Wherever a method is named below, the value is a machine-learned estimate of what it would give, not a calculation or measurement. Some random noise has been added.

Turning to Al(111) bonded to B-ended AlB<sub>2</sub>(0001) (aluminium diboride type) with 8.6 carbon atoms per square nanometre in between (remark: this method has passed no lab check, and failed one on pairs that react), the surrogate r2SCAN+rVV10 work of adhesion (energy per area to part the interface into relaxed surfaces, leaving the impurity where the energy is lower) amounts to 1.2 J m-2.
Next is Ru(0001) deposited over 1.0e15 nitrogen atoms per square centimetre on C-ended W<sub>2</sub>C(110) (ζ-Fe2N type) (remark: this method has passed no lab check, and failed one on pairs that react), where surrogate r2SCAN+rVV10 puts the relaxed adhesion energy (work per area to split the interface, minimized over which surface keeps the impurity) at 2.8 J m-2.
The short answer is that the surrogate r2SCAN+rVV10 relaxed separation work for an interface holding chlorine at 2/3 monolayer coverage between Ir(111) and MoB<sub>2</sub>(01-12) (rhombohedral MoB<sub>2</sub> type) (remark: this method has passed no lab check, and failed one on pairs that react) is about 0.69 J m-2.
The surrogate r2SCAN+rVV10 result for the work of separation (relaxed separated slabs minus the joined interface, per unit area, with the impurity on its preferred side) of a film of Au(111) on RuO<sub>2</sub>(110) (rutile type) with oxygen at a dose of 6.8e14 cm^-2 at the interface (remark: this method has passed no lab check, and failed one on pairs that react) is 1.4 J m-2.
Next is Cr(110) in contact with SrF<sub>2</sub>(111) (fluorite type) across an interface containing a sheet density of 1.1e15 hydrogen atoms per cm² (remark: not checked against measurements), where surrogate r2SCAN meta-GGA puts the work of separation (relaxed separated slabs minus the joined interface, per unit area, with the impurity on its preferred side) at about 0.24 J m-2.
At the surrogate r2SCAN meta-GGA level, the relaxed separation work (lower of the values for leaving the impurity on the film or on the substrate) for Na(110) deposited over 14.2 atoms/nm² of magnesium on ZrO<sub>2</sub>(111) (baddeleyite structure) (remark: not checked against measurements) is 0.5 J m-2.
System: the Sn(100)/CoSi<sub>2</sub>(111) (fluorite type) interface with a sheet density of 2.5e14 fluorine atoms per cm² (remark: this method has passed no lab check, and failed one on pairs that react); functional: surrogate r2SCAN+rVV10; relaxed separation work (lower of the values for leaving the impurity on the film or on the substrate): about 1.4 J m-2.
In the case of the Os(0001)/Ni<sub>2</sub>Si(210) (Co2Si type) interface after the addition of 1.4e15 atoms/cm² of chlorine (remark: not checked against measurements), the relaxed work of adhesion from surrogate r2SCAN meta-GGA is 1.3 J m-2.
Going by surrogate r2SCAN+rVV10, the relaxed interfacial work of separation for an overlayer of Na(110) on LaAlO<sub>3</sub>(10-10) (rhombohedral perovskite type) with a sheet density of 9.3e14 zirconium atoms per cm² at the buried interface (remark: this method failed a lab check: a work of adhesion's change between two substrates) should be 1.0 J m-2.
